Estimates, from a fitted model

Columns: ML-estimated static dielectric constant; ML-estimated band gap [eV]; ML-estimated heat conductivity [W/(m K)]; ML-estimated volume per atom [Å³]; ML-estimated formation enthalpy [eV/at.]
ScVH₄O₆: 8.4, 3.65, 2.52, 10.4, -2.03
Ba₂Tb₀.₉₈La₀.₀₂NbCe₀.₀₁₈O₆.₀₃₆ (I4/m, No. 87): 40.3, 3.77, 2.30, 15.2, -3.41
Rb₂Ge₆O₁₃: 9.0, 4.64, 3.14, 13.7, -2.02
NiP₂S₆: 8.6, 1.62, 5.1, 21, -0.35
Sr₂CuF₀.₂Cl₁.₈O₂: 9.1, 2.05, 3.07, 17.2, -2.48
SrTeCO₅: 10.2, 4.28, 1.46, 14.4, -1.96
GdTl₃GaPO₇: 17.8, 3.32, 1.14, 16.7, -2.16
Mn₃TeS₆: 15.2, 1.57, 1.91, 21, -0.63